Machine-learning estimates, not calculations

{"formula": "P63/mmc Zr(10-10) on Immm K2PtS2(001)", "xc": "ML-estimated r2SCAN+rVV10", "remark": "this method failed a lab check: work of separation", "work of separation [J/m²]": 0.85}
{"formula": "C2/m Nb2Se(001) on Fd-3m MgAl2O4(110)", "xc": "ML-estimated r2SCAN+rVV10", "remark": "this method failed a lab check: work of separation", "work of separation [J/m²]": 0.82}
{"formula": "Pd (100) [Fm-3m]/Mo3Ge (100) [Pm-3n]", "xc": "ML-estimated r2SCAN+rVV10", "work of separation [J/m²]": 4.67}
{"formula": "Mo3B2 (100) [P4/mbm]/YSb (100) [Fm-3m]", "xc": "ML-estimated r2SCAN+rVV10", "work of separation [J/m²]": 2.76}
{"formula": "In (110) [I4/mmm]/NbSi2 (10-10) [P6222]", "xc": "ML-estimated r2SCAN+rVV10", "work of separation [J/m²]": 2.03}
{"formula": "Ni3Si (110) [Pm-3m]/In (110) [I4/mmm]", "xc": "ML-estimated r2SCAN+rVV10", "work of separation [J/m²]": 3.14}
{"formula": "interface between Sc (0001) and MgCO3 (10−14) (calcite structure)", "xc": "ML-estimated r2SCAN+rVV10", "remark": "this method failed a lab check: a work of adhesion's change between two substrates", "work of separation [J/m²]": 0.98}
{"formula": "Fm-3m Rh2P(111) on P6222 TaGe2(10-10)", "xc": "ML-estimated r2SCAN+rVV10", "work of separation [J/m²]": 3.16}